Machine-learning estimates, not calculations

formula & theory & remark & work of separation W_sep [J m⁻²] \\
\hline
IrGe(001)/PtSi(011) & ML-estimated r2SCAN+rVV10 & - & 3.43 \\
Nb2Se3(10-1)/BaSe3(001) & ML-estimated r2SCAN+rVV10 & this method failed a lab check: work of separation & 0.34 \\
Fm-3m TaC(100) on P63/mmc Ti2AlN(0001) & ML-estimated r2SCAN+rVV10 & - & 3.92 \\
Ru(10-10)/GdTaO4(001) & ML-estimated r2SCAN+rVV10 & this method failed a lab check: work of separation & 1.62 \\
HoMg(110)/BaZrO3(110) & ML-estimated r2SCAN+rVV10 & this method failed a lab check: work of separation & 1.71 \\
Ni(111) on KMgF3(110) (cubic perovskite structure) & ML-estimated r2SCAN+rVV10 & this method failed a lab check: a work of adhesion's change between two substrates & 0.57 \\
CuAl2(101)/MgI2(01-11) & ML-estimated r2SCAN+rVV10 & this method failed a lab check: work of separation & 0.35 \\
interface between Tl(0001) and B-terminated ReB2(0001) (rhenium diboride type) & ML-estimated r2SCAN+rVV10 & this method has passed no lab check, and failed one on pairs that react & 1.01 \\
YbHg(110)/Ca2Nb2O7(110) & ML-estimated r2SCAN+rVV10 & this method failed a lab check: work of separation & 1.41 \\
interface between Tl(0001) and KTaO3(110) (cubic perovskite type) & ML-estimated r2SCAN+rVV10 & this method failed a lab check: a work of adhesion's change between two substrates & 0.56 \\
Pm-3m ScPt(111) on Im-3m Ta(111) & ML-estimated r2SCAN+rVV10 & - & 4.77 \\
Ti2O(0001)/SrZn2P2(0001) & ML-estimated r2SCAN+rVV10 & this method failed a lab check: work of separation & 2.77 \\
BaZrO3(100)/hexagonal CdS(10-10) & ML-estimated r2SCAN+rVV10 & - & 0.73 \\
PdTe2(0001)/SrF2(111) & ML-estimated r2SCAN+rVV10 & this method failed a lab check: work of separation & 0.32 \\
Hf3Si2(100)/YNi2(100) & ML-estimated r2SCAN+rVV10 & - & 4 \\
LaRh2(110)/rhombohedral Ga2O3(01-12) & ML-estimated r2SCAN+rVV10 & this method failed a lab check: work of separation & 2.37 \\
NiTe2(0001)/BaMg2P2(0001) & ML-estimated r2SCAN+rVV10 & this method failed a lab check: work of separation & 0.58 \\
CuRhO2(10-14)/TiO2(100) [P42/mnm] & ML-estimated r2SCAN+rVV10 & - & 1.91 \\
Pm-3n V3Sb(110) on P21/c As2Se3(010) & ML-estimated r2SCAN+rVV10 & this method failed a lab check: work of separation & 3.95 \\
FeNi3(100)/SrHfO3(010) & ML-estimated r2SCAN+rVV10 & this method failed a lab check: work of separation & 1.7 \\
cubic GeTe(110)/Zn2SnO4(010) [spinel (110)] & ML-estimated r2SCAN+rVV10 & - & 1.4 \\
Cmcm ZrGe2(010) on Pm-3m Ti3AlN(110) & ML-estimated r2SCAN+rVV10 & - & 3.94 \\
Fm-3m SrS(100) on I41/amd Mg2NF(101) & ML-estimated r2SCAN+rVV10 & - & 0.51 \\
BP(110)/TlAgTe(001) & ML-estimated r2SCAN+rVV10 & - & 0.84 \\
cubic C(110)/SrMoO4(112) & ML-estimated r2SCAN+rVV10 & - & 0.9 \\
interface between Zr(0001) and SnO2(101) (rutile type) & ML-estimated r2SCAN+rVV10 & this method failed a lab check: a work of adhesion's change between two substrates & 6.05 \\
LaMg3(110)/PtIn2(110) & ML-estimated r2SCAN+rVV10 & - & 2.1 \\
Ti(0001)/LuRh2(111) & ML-estimated r2SCAN+rVV10 & - & 5.79 \\
Pa-3 CuS2(100) on Fm-3m Al(100) & ML-estimated r2SCAN+rVV10 & - & 1.67 \\
interface between Cd(0001) and Pd2Si(11−21) (Fe2P type) & ML-estimated r2SCAN+rVV10 & this method has passed no lab check, and failed one on pairs that react & 1.78 \\
Ni(100)/BAs(100) & ML-estimated r2SCAN+rVV10 & this method failed a lab check: work of separation & 4.01 \\
Hf3Al3C5(0001)/Pd2Si(0001) & ML-estimated r2SCAN+rVV10 & - & 3.41 \\